ML-r2SCAN+rVV10 gives the cubic MnO(100)/hexagonal AlN(10-10) interface (remark: this method failed a lab check) a work of separation of 2.0 J m-2.

ML-DFT-r2SCAN predicts that the Ag<sub>4</sub>GeSb<sub>2</sub>Se (110) surface in I-4, No. 82 has a surface energy σ of 0.4 J m-2.